# Machine-learning estimates for materials that may not exist (not simulated directly)

zinc thiochromite (Fd3̄m), V_Zn defect by ML-r2SCAN+rVV10 with HSE06 band edges (remark: further charges may be stable) → (0/-) CTL above the VBM 0.5 eV
Pa₉Co₄Ge₄ (P6/mmm) by ML-r2SCAN, quasi-harmonic to first order → average linear CTE at 300 K (r2SCAN) 9 10⁻⁶/K
amorphous (SiO₂)₀.₈₈₉(Al₂O₃)₀.₁₁₁ by ML-HSE06 (remark: a learned potential made the glass) → estimated bandgap with tail states 6.1 eV
diphosphorus trisulfide (P1̄), P_S–S_P double antisite, charge: 0 by ML-r2SCAN+rVV10 → formation energy of a close antisite pair 2.5 eV
ZrPtAl (P6̄2m) by ML-r2SCAN → bulk resistivity at room temperature 65 uOhm cm
Sc₅Ir₆Al (Immm) by ML-r2SCAN → intraband plasma frequency 2.2 eV
Zr₅Si₄O (C2/m), (001) surface by ML-r2SCAN → E_vac − EF 3.4 eV
PtAl₂ in contact with Si(001), with Er segregation by ML-r2SCAN with HSE06 band edges (remark: this method failed a lab check; 4f levels left out) → n-type Schottky barrier 0.5 eV
K₃Rb₂Na₁₀Bi₄As (P4/mmm) by ML-r2SCAN+rVV10 → electron effective mass 0.12 mₑ
Zr₂PtMn₃ (P6₃/mmc) by ML-r2SCAN → estimated band gap 0.0 eV
InAlN (37.5% In)/AlGaN (62.5% Al) interface, (0001) orientation, at the in-plane lattice constant of InN by ML-HSE06+SOC (remark: this method failed a lab check) → CBM of the second layer relative to the first layer 0.6 eV
MgI2·8H2O (Cmce) by ML-HSE06 with spin-orbit coupling where it matters, over all directions → electron effective mass 0.4 mₑ